Surrogate-model predictions

Q: What does ML-estimated hybrid DFT (HSE06) give for germanium incorporated on the silicon sublattice complexed with gold incorporated on the silicon sublattice in zincblende SiC?
A: The association energy for (Au_Si–Ge_Si)⁺¹ formed from Au_Si⁺¹ + Ge_Si⁰ (isolated defects minus complex) is -0.09 eV.

Task: estimate the ML-predicted hybrid DFT (HSE06) result for migration of the Ba_Zn–V_Zn pair in wurtzite ZnO [P6₃mc] (-2 charge state).
Answer: migration barrier 1.67 eV

Task: estimate the surrogate hybrid DFT (HSE06) result for manganese incorporated on the hafnium sublattice complexed with arsenic incorporated on the hafnium sublattice in monoclinic HfO₂ [P2₁/c].
Answer: association energy for (As_Hf–Mn_Hf)⁺² formed from As_Hf⁺¹ + Mn_Hf⁺¹ (isolated defects minus complex) 0.12 eV

Q: What does surrogate hybrid DFT (HSE06) give for selenium incorporated on the oxygen sublattice complexed with phosphorus incorporated on the oxygen sublattice in α-Al₂O₃ [R-3c] (remark: shallow levels aren't counted)?
A: The trap level E_t − E_v (+4/+3) is 0.88 eV.

Q: What does ML-hybrid DFT (HSE06) give for a fluorine interstitial complexed with aluminum incorporated on the gallium sublattice in beta-Ga₂O₃ [C2/m] (remark: shallow levels aren't counted)?
A: The trap depth E_c − E_t (0/−1) is 2.81 eV.

Task: estimate the ML-predicted hybrid DFT (HSE06) result for phosphorus interstitial migration in anatase TiO₂ [I4₁/amd] (-1 charge state).
Answer: migration barrier 1.5 eV

Q: What does ML-hybrid DFT (HSE06) give for a chlorine interstitial complexed with silicon incorporated on the gallium sublattice in wurtzite GaN [P6₃mc]?
A: The association energy for Fermi energy at the conduction band edge (isolated defects minus complex) is 0.64 eV.

Task: estimate the ML-estimated hybrid DFT (HSE06) result for a zinc vacancy complexed with tantalum incorporated on the gallium sublattice in monoclinic ZnGaInO₄ [P2/m] (an ordered alloy).
Answer: association energy for neutral defects (isolated defects minus complex) 5.38 eV

Task: estimate the ML-hybrid DFT (HSE06) result for Bi on Ge's site next to interstitial Ge in zinc-blende SiGe [F-43m] (an ordered alloy) (remark: shallow levels aren't counted).
Answer: trap depth E_c − E_t (+1/0) 0.1 eV

Q: What does surrogate hybrid DFT (HSE06) give for Mn migration by the interstitial mechanism in HfZrO4 [Pc] (ordered ferroelectric, charge +1)?
A: The migration barrier is 1.71 eV.

Task: estimate the surrogate DFT (r2SCAN) result for lanthanum interstitial migration in rhombohedral TaLiO₃ [R3c] (+3 charge state).
Answer: migration barrier 3.06 eV

Q: What does estimated hybrid DFT (HSE06) give for rhenium incorporated on the silicon sublattice complexed with silver incorporated on the silicon sublattice in quartz (SiO₂) [P3₂21] (remark: shallow levels aren't counted)?
A: The trap level E_t − E_v (0/−1) is 3.3 eV.

Q: What does ML-hybrid DFT (HSE06) give for niobium incorporated on the germanium sublattice complexed with hafnium incorporated on the germanium sublattice in alpha-quartz GeO₂ [P3₁21]?
A: The association energy for neutral defects (isolated defects minus complex) is 0.27 eV.

Task: estimate the estimated hybrid DFT (HSE06) result for silicon incorporated on the aluminum sublattice complexed with chlorine incorporated on the nitrogen sublattice in w-AlN (remark: shallow levels aren't counted).
Answer: trap level E_t − E_v (0/−1) 5.44 eV

Q: What does ML-estimated hybrid DFT (HSE06) give for a vanadium interstitial complexed with substitutional platinum in diamond cubic Si [Fd-3m]?
A: The association energy for (Pt_Si–vanadiumᵢ)⁺² formed from Pt_Si⁰ + vanadiumᵢ⁺² (isolated defects minus complex) is 0.85 eV.

Q: What does ML-estimated hybrid DFT (HSE06) give for a vanadium interstitial complexed with calcium incorporated on the gallium sublattice in zincblende GaP?
A: The association energy for Fermi energy at mid-gap (isolated defects minus complex) is 0.67 eV.

Q: What does ML-predicted hybrid DFT (HSE06) give for a zirconium vacancy complexed with calcium incorporated on the zirconium sublattice in monoclinic ZrO₂?
A: The association energy for (Ca_Zr–V_Zr)⁻⁶ formed from Ca_Zr⁻² + V_Zr⁻⁴ (isolated defects minus complex) is -1.05 eV.

Task: estimate the ML-hybrid DFT (HSE06) result for germanium incorporated on the molybdenum sublattice complexed with chlorine incorporated on the sulfur sublattice in 2H-MoS₂ [P6₃/mmc].
Answer: association energy for (Cl_S–Ge_Mo)⁰ formed from Cl_S⁺¹ + Ge_Mo⁻¹ (isolated defects minus complex) 0.85 eV

Task: estimate the ML-predicted DFT (r2SCAN) result for F migration by the interstitial mechanism in InGaAs2 [P-4m2] (ordered zinc-blende, charge +1).
Answer: migration barrier 0.92 eV

Task: estimate the ML-hybrid DFT (HSE06) result for a copper interstitial complexed with a copper interstitial in tetragonal rutile SnO₂ (remark: shallow levels aren't counted).
Answer: trap level E_t − E_v (+4/+3) 0.81 eV

Task: estimate the ML-predicted hybrid DFT (HSE06) result for a lithium interstitial complexed with magnesium incorporated on the silicon sublattice in β-Si₃N₄ (remark: shallow levels aren't counted).
Answer: trap level E_t − E_v (−1/−3) 5.76 eV

Task: estimate the ML-hybrid DFT (HSE06) result for Pd migration by the interstitial mechanism in ZnS [F-43m] (zinc-blende, charge 0).
Answer: migration barrier 0.6 eV

Task: estimate the ML-predicted hybrid DFT (HSE06) result for a sodium interstitial complexed with titanium incorporated on the yttrium sublattice in cubic Y₂O₃ (remark: shallow levels aren't counted).
Answer: trap level E_t − E_v (0/−1) 5.63 eV

Task: estimate the ML-hybrid DFT (HSE06) result for Cr migration by the vacancy mechanism in C [Fd-3m] (diamond-cubic, on C's site, paired with a vacancy of C, charge +2).
Answer: migration barrier 8.36 eV